According to ML-r2SCAN with hybrid band edges, an a-Ge0.5Nb0.5O1.93P0.21/4H-SiC stack (remark: a learned potential made the glass; this method failed a lab check) has a ΔEc (Ge0.5Nb0.5O1.93P0.21 relative to 4H-SiC) of 0.42 eV.
At the ML-r2SCAN with hybrid band edges level, amorphous Zr0.7Ta0.3O2.15 on monolayer MoS2 (remark: a learned potential made the glass; this method failed a lab check) shows a ΔEc (Zr0.7Ta0.3O2.15 relative to MoS2) of 1.56 eV.
According to ML-r2SCAN with hybrid band edges, amorphous Ca0.6Dy0.4O1.2 on 4H-SiC (remark: a learned potential made the glass; this method failed a lab check; 4f levels left out) has a ΔEc (Ca0.6Dy0.4O1.2 relative to 4H-SiC) of -0.51 eV.
According to ML-r2SCAN with hybrid band edges, an a-Zr0.9P0.1O2.05/4H-SiC stack (remark: a learned potential made the glass; this method failed a lab check) has a ΔEc (Zr0.9P0.1O2.05 relative to 4H-SiC) of 0.58 eV.
According to ML-r2SCAN with hybrid band edges, an a-Zr0.9Be0.1O1.9/Si stack (remark: a learned potential made the glass; this method failed a lab check) has a ΔEc (Zr0.9Be0.1O1.9 relative to Si) of 1.16 eV.
At the ML-r2SCAN with hybrid band edges level, an a-Ba0.7Be0.3O/monolayer WSe2 stack (remark: a learned potential made the glass; this method failed a lab check) shows a ΔEc (Ba0.7Be0.3O1 relative to WSe2) of 2.74 eV.
According to ML-r2SCAN with hybrid band edges, an a-P0.8Ti0.2O2.4/monolayer MoS2 stack (remark: a learned potential made the glass; this method failed a lab check) has a ΔEc (P0.8Ti0.2O2.4 relative to MoS2) of 1.20 eV.
At the ML-r2SCAN with hybrid band edges level, an a-Tl0.7Sr0.3O1.35/GaN stack (remark: a learned potential made the glass; this method failed a lab check) shows a ΔEc (Tl0.7Sr0.3O1.35 relative to GaN) of -0.11 eV.
At the ML-r2SCAN with hybrid band edges level, an a-B0.6Hf0.4O1.46N0.16/GaN stack (remark: a learned potential made the glass; this method failed a lab check) shows a ΔEc (B0.6Hf0.4O1.46N0.16 relative to GaN) of 2.86 eV.
According to ML-r2SCAN with hybrid band edges, an a-Al2Be2O5/4H-SiC stack (remark: a learned potential made the glass; this method failed a lab check) has a ΔEc (Al2Be2O5 relative to 4H-SiC) of 1.42 eV.
At the ML-r2SCAN with hybrid band edges, after melting in r2SCAN level, an a-Hf0.9Si0.1O2/GaAs stack (remark: this method failed a lab check) shows a ΔEc (Hf0.9Si0.1O2 relative to GaAs) of 2.23 eV.
At the ML-r2SCAN with hybrid band edges level, amorphous In0.9Ti0.1O1.55 on monolayer WSe2 (remark: a learned potential made the glass; this method failed a lab check) shows a ΔEc (In0.9Ti0.1O1.55 relative to WSe2) of -1.33 eV.